Source of all values: a machine-learned model estimating the named method's output, not calculations or measurements. Some random noise has been added.

For reference, the surrogate r2SCAN solute segregation energy (energy with the dopant at its preferred interface site less that with it in the semiconductor) for an extra vanadium atom between lattice sites at the junction of TiSi and SiGe(110) (remark: an idealized interface) is -2.5 eV.
At the surrogate r2SCAN level, the minimum segregation energy (interface minus semiconductor interior, at the most favourable site) for a substitutional In atom at the interface that Ge(111) forms with Nb5Si3 (relaxed from COD 1528784) (remark: an idealized interface) is about -0.6 eV.
Surrogate r2SCAN puts the segregation energy (negative when the best interface site is more stable than a site inside the semiconductor) for the Fe interstitial at the Si(111) face beneath a layer of Pt2Ge (remark: an idealized interface) at -1.4 eV.
Here the bulk-to-interface transfer energy (dopant energy at the best interface site minus that in the semiconductor) for a single Zn atom replacing Si placed at the PtGe (MnP type)-on-Si(111) interface (remark: an idealized interface) is given by surrogate r2SCAN as -1.6 eV.
For the W_i defect located at the Si(001)/a-Ta0.6Si0.4O2.3 boundary (remark: an idealized interface; a learned potential made the glass), surrogate r2SCAN gives the bulk-to-interface segregation energy as about 0.0 eV.
Surrogate r2SCAN dopant segregation energy for an extra C atom between lattice sites at an interface site in the SrSi/Si(110) stack (remark: an idealized interface): -2.49 eV.
The surrogate r2SCAN number for the bulk-to-interface segregation energy of the Ti interstitial at the interface of CaSi on SiGe(001) (remark: an idealized interface) is -0.80 eV.
[surrogate r2SCAN] The segregation energy (dopant energy at the best interface site minus that inside the semiconductor) for the Be/Si(110) interface with the B interstitial (remark: an idealized interface) is -3.1 eV.
